At the ML-r2SCAN with HSE06 band edges level, Al on Zn's site in CaZnF4 (I41/a) (in the growth that favours it most) (remark: further charges may be stable) shows a formation energy (charge 0, Fermi level at VBM) of 1.85 eV.
At the ML-r2SCAN+rVV10 with HSE06 band edges level, mercury-site lanthanum in HgCu2SiTe3S (Cm) (at the defect's most favorable μ limit) (remark: further charges may be stable) shows a formation energy (charge 0, Fermi level at VBM) of 2.27 eV.
According to ML-r2SCAN with HSE06 band edges, a calcium antisite on the magnesium site in Mg3CaCN4 (I4_1/a) (at the defect's most favorable μ limit) (remark: further charges may be stable) has a formation energy (charge 0, Fermi level at VBM) of 0.67 eV.
According to ML-r2SCAN with HSE06 band edges, germanium-site aluminum in GeSi7 (P-43m) (at the defect's most favorable μ limit) (remark: further charges may be stable) has a formation energy (charge 0, Fermi level at VBM) of 1.18 eV.